Surrogate-model predictions (not first-principles results).

Y6MnBi2 (P-62m) / ML-DFT-r2SCAN / energy of formation -0.6 eV per atom